Properties predicted by machine learning for materials that may not exist (not first-principles results).

CaMgSi2Ag4Te8 [P4/n, tetragonal], carriers: holes / ML-HSE06 with spin-orbit coupling where it matters, averaged at 300 K, over all directions / average hole effective mass (HSE06): 0.57 mₑ
Cu7Ni3(0001) surface [R-3m, rhombohedral] / ML-r2SCAN / DFT-r2SCAN NH2 adsorption energy: -0.19 eV
Zn2VIO7 [Pc], O migration by the vacancy mechanism, charge: -2, path: the easiest / ML-HSE06 on a learned potential's paths / diffusion barrier: 0.75 eV
a-Al2O3–crystalline V3ReN4 interface / ML-r2SCAN (remark: a learned potential made the glass) / work of separation with slabs frozen at the interface geometry: 1.45 J m⁻²
Si0.61Zr0.39OxNy glass (N/(N+O) = 0.5) / ML-r2SCAN+rVV10 (remark: a learned potential made the glass) / density (d): 3.96 g/cm3
Si0.0625Ge0.9375/Si0.5Ge0.5 interface, coherently strained to (001)-oriented Si / ML-HSE06+SOC (remark: this method failed a lab check) / valence-band edge of Si0.0625Ge0.9375 above that of Si0.5Ge0.5: 0.47 eV
Cs2N3Br [P4/mbm, tetragonal] / ML-r2SCAN+rVV10 / bulk modulus B: 19.8 GPa
In0.125Al0.5Ga0.375As0.9375P0.0625/Hg0.1875Zn0.8125S0.375Se0.625 interface, coherently strained to (001)-oriented AlAs0.875P0.125 / ML-HSE06+SOC (remark: this method failed a lab check) / conduction-band edge of Hg0.1875Zn0.8125S0.375Se0.625 above that of In0.125Al0.5Ga0.375As0.9375P0.0625: -0.64 eV